Approximate values from a learned model for known or invented materials

Ga$_2$GeSe (space group I$\bar{4}$2d, #122), V$_\text{Ga}$
functional: ML-HSE06 hybrid DFT
remark: further charges may be stable
transition level above valence band (+1/0): 0.3 eV

SrBi6O4(PO4)4 (space group P-1), Sn on Bi's site
functional: ML-r²SCAN with HSE06 band edges
remark: further charges may be stable
transition level above valence band (+1/0): 2.3 eV

InAsS$_4$ (space group I$\bar{4}$, #82), Cl$_\text{S}$
functional: ML-r²SCAN+rVV10 with HSE06 band edges
remark: further charges may be stable
transition level above valence band (+1/0): 1.4 eV

MnV$_4$O$_5$ (space group P6$_3$/mmc, #194), vanadium on the manganese site
functional: ML-r²SCAN+rVV10 with HSE06 band edges
remark: further charges may be stable
transition level above valence band (+1/0): 1.3 eV

Ag$_3$BO$_3$ (space group R$\bar{3}$c, #167), Cd$_\text{Ag}$
functional: ML-DD-RSH-CAM
remark: further charges may be stable
transition level above valence band (+1/0): 2.9 eV

BaMgAsF (space group P4/nmm, #129), Al$_\text{Mg}$
functional: ML-r²SCAN with HSE06 band edges
remark: further charges may be stable
transition level above valence band (+1/0): 2.2 eV

Rb2ZnO2 (space group Pbcn), O vacancy
functional: ML-HSE06 hybrid DFT
remark: further charges may be stable
transition level above valence band (+1/0): 2.0 eV

BaLaYO4 (space group I41/a), Y on Ba's site
functional: ML-HSE06 hybrid DFT
remark: further charges may be stable
transition level above valence band (+1/0): 4.7 eV

In$_7$AlAs$_8$ (space group Amm2, #38), O$_\text{As}$
functional: ML-HSE06 hybrid DFT
remark: further charges may be stable
transition level above valence band (+1/0): 0.7 eV

Ca$_2$ScNbO$_6$ (space group Im$\bar{3}$m, #229), vanadium substituting for calcium
functional: ML-r²SCAN with HSE06 band edges
remark: further charges may be stable
transition level above valence band (+1/0): 3.4 eV

RaThAl$_3$In$_4$P$_9$ (space group P1, #1), P$_\text{i}$
functional: ML-r²SCAN with HSE06 band edges
remark: further charges may be stable
transition level above valence band (+1/0): 0.8 eV

YCuTeS (space group P2$_1$/c, #14), Hf$_\text{Y}$
functional: ML-r²SCAN with HSE06 band edges
remark: further charges may be stable
transition level above valence band (+1/0): 1.0 eV

AgIn$_2$PSe$_2$ (space group I$\bar{4}$m2, #119), Sr$_\text{Ag}$
functional: ML-r²SCAN+rVV10 with HSE06 band edges
remark: further charges may be stable
transition level above valence band (+1/0): 0.8 eV

K$_3$Mg$_2$F$_7$ (space group I4/mmm, #139), Mg$_\text{i}$
functional: ML-HSE06 hybrid DFT
remark: further charges may be stable
transition level above valence band (+1/0): 8.2 eV

LaCuOS (space group P321), O vacancy
functional: ML-HSE06 hybrid DFT
remark: further charges may be stable
transition level above valence band (+1/0): 1.9 eV

Na4UO5 (space group Cc), interstitial O
functional: ML-r²SCAN with HSE06 band edges
remark: further charges may be stable
transition level above valence band (+1/0): 0.9 eV

B$_4$As$_3$P (space group Pmc2$_1$, #26), P$_\text{i}$
functional: ML-HSE06 hybrid DFT
remark: further charges may be stable
transition level above valence band (+1/0): 0.4 eV

SnS$_2$ (space group P6$_3$mc, #186), Cr$_\text{Sn}$
functional: ML-r²SCAN+rVV10 with HSE06 band edges
remark: further charges may be stable
transition level above valence band (+1/0): 0.5 eV

CoSiN2 (space group Pna21), Si on N's site
functional: ML-r²SCAN with HSE06 band edges
remark: further charges may be stable
transition level above valence band (+1/0): 1.4 eV

Sr$_2$AuF$_6$ (space group Cmce, #64), F$_\text{i}$
functional: ML-r²SCAN with HSE06 band edges
remark: further charges may be stable
transition level above valence band (+1/0): 0.7 eV

Ca2ZnO3 (space group Pnma), interstitial Zn
functional: ML-HSE06 hybrid DFT
remark: further charges may be stable
transition level above valence band (+1/0): 3.8 eV

ScGa3N4 (space group Cm), S on N's site
functional: ML-HSE06 hybrid DFT
remark: further charges may be stable
transition level above valence band (+1/0): 3.3 eV

pyrochlore Tm$_2$Ti$_2$O$_7$, Zr$_\text{Tm}$
functional: ML-HSE06 hybrid DFT
remark: further charges may be stable; 4f levels left out
transition level above valence band (+1/0): 3.8 eV

GaAl$_3$O$_6$ (space group R$\bar{3}$, #148), Cl$_\text{O}$
functional: ML-r²SCAN with HSE06 band edges
remark: further charges may be stable
transition level above valence band (+1/0): 6.1 eV

Si$_2$SeS$_3$ (space group Cm, #8), Ni$_\text{Si}$
functional: ML-r²SCAN+rVV10 with HSE06 band edges
remark: further charges may be stable
transition level above valence band (+1/0): 0.3 eV

SrBa(CO$_3$)$_2$ (space group Cm, #8), O$_\text{i}$
functional: ML-r²SCAN with HSE06 band edges
remark: further charges may be stable
transition level above valence band (+1/0): 0.5 eV

Zn$_5$SeS$_4$ (space group I4/mmm, #139), F$_\text{S}$
functional: ML-r²SCAN with HSE06 band edges
remark: further charges may be stable
transition level above valence band (+1/0): 1.9 eV

Si (space group P6$_3$/mmc, #194), P$_\text{Si}$
functional: ML-HSE06 hybrid DFT
remark: further charges may be stable
transition level above valence band (+1/0): 0.9 eV

MgBeO2 (space group Pna21), interstitial Be
functional: ML-HSE06 hybrid DFT
remark: further charges may be stable
transition level above valence band (+1/0): 5.7 eV

GaAs (space group F$\bar{4}$3m, #216), Se$_\text{As}$
functional: ML-DD-RSH-CAM
remark: further charges may be stable
transition level above valence band (+1/0): 1.5 eV

LiLaH$_2$O (space group Pnma, #62), W$_\text{H}$
functional: ML-DD-RSH-CAM
remark: further charges may be stable
transition level above valence band (+1/0): 3.0 eV

C15H11ClN2O3 (space group P-1), Al on C's site
functional: ML-r²SCAN with HSE06 band edges
remark: further charges may be stable
transition level above valence band (+1/0): 1.3 eV